Calculated results with some random noise added

Formula; Case; Theory; Eb ((Y_Hf–Cuᵢ)• from Y_Hf′ + Cuᵢ••, energy released on pairing) [eV]
monoclinic HfO₂; complex formed by a Cu interstitial defect and a substitutional Y impurity at the Hf site; approximate HSE06; 0.63